Estimates, from a fitted model

Columns: ML-estimated compression modulus [gigapascals]; ML-estimated volume per atom [Å³]; ML-estimated α_L [10⁻⁶/K]; ML-estimated formation enthalpy [eV/atom]
NdPtGe: 140, 21.2, 11, -1.12
Ba₁₃CePd₃O₂₁: 90, 17.34, 13, -2.55
Ta₁.₈Ti₀.₂B₃: 300, 9.67, 6.1, -0.78
Y₈Ru₅: 90, 23.0, 11, -0.35
HgRh₂S₄: 110, 18.48, 7.4, -0.49
Cs4SrFe3F15: 27, 18.31, 20, -2.99
GdF: 75, 18.05, 16, -2.88
Ba0.6C2Fe0.01Mg0.987Mn0.002O6.401: 68, 11.53, 17, -2.19
Ca₂Fe₆SiO₁₀: 130, 11.36, 11, -2.15
TiSiO₄ (titanium orthosilicate): 170, 10.76, 4.9, -3.20
Li₀.₆Na₁.₄IrO₃: 90, 10.76, 18, -1.47
Cs5Tb2PtBr15: 12, 35.7, 38, -1.80
Fe₀.₉Pd₀.₁Se: 36, 18.79, 18, -0.37
Na₃LiZr₂O₆: 80, 12.08, 18, -2.90
KAl₃CuGe₂O₁₀: 78, 13.36, 6.2, -2.53
LiMgAlN₂: 130, 9.90, 11, -1.19
NaPb₂N₃: 57, 16.75, 17, 0.27
TiCo₀.₁Cu₀.₉O₃ (R3̄): 180, 10.23, 9, -2.34
LaCoB (Pnma): 80, 17.12, 7.9, -0.34
Ta₀.₁₅W₀.₈₅B (Cmcm): 350, 10.32, 6.0, -0.45
Na₃CoSe₃: 24, 24.5, 27, -0.94
Dy₂Pt₂O₇: 220, 11.98, 6.9, -2.24
Ho₂V₂O₇: 200, 11.43, 10, -3.23
LiSc₀.₉₉Cr₀.₀₁SiO₄: 130, 10.65, 8, -3.33
NdFeAsO₀.₉F₀.₁: 100, 16.96, 14, -1.94
Co₀.₂Te₂Pt₀.₈: 62, 24.3, 13, -0.27
Sc₀.₈₅Bi₀.₁₅: 62, 24.2, 11, -0.40
YbAgSb2: 65, 24.1, 16, -0.62
TmSbO₄: 170, 12.36, 6.9, -2.72
Ca5P3O12.3Cl0.83H0.17: 90, 13.01, 14, -3.21
Er₂Mo₃Si₃O₁₈: 90, 13.16, 6.6, -2.77
Be₃Al₁.₉₇Cr₀.₀₃Si₆O₁₈: 180, 11.79, -0.2, -3.17